Estimates, from a fitted model

# ML-estimated forbidden gap [eV]; ML-estimated elastic modulus E [GPa]; ML-estimated volume per atom [Å³]
Eu0.01Hg2.99Se2Br2 2.22 23.9 29.0
CoC2(SeN)2 2.91 29.2 18.73
Nd2ScTaO7 4.25 212 13.32
Al2GePbSe6 2.03 42.7 25.8
hexagonal Mo0.96Si0.04Se2 (No. 194) 1.47 81 20.1
LiGa(SeO4)2 4.69 75 12.31
Al0.64C0.0143In0.1157Ga0.23N 4.21 263 11.21
GeBi4S7 0.95 54 24.6
Pr2Mn2Se1.2S0.8O3 (I4/mmm) 1.48 112 17.13
Si2S 1.26 69 20.4
GaPH4S6 3.40 22.9 18.46
F7Ga2K 8.42 85 13.02
Tl2InAlSe4 1.59 37.2 27.2
Rb2H2SeCl3.8F0.2O2 3.90 15.2 22.0
cubic CsIn0.3W1.7O6 (No. 227) 3.49 90 15.88
monoclinic Si(SeO3)2 (No. 14) 5.73 80 12.95
EuCu2GeO0.8S3.2 2.20 75 19.01
AlSn3S4Cl 2.00 38.1 25.1
CsGeF3 5.20 18.7 21.8
RbCe2CuS4 1.81 61 25.5
Cs3GaS3 3.57 20.9 34.8
NAlTe14 0.60 33.1 32.4
B2S1.8Se1.2 2.83 24.4 21.4
HgIn2O4 2.37 115 13.67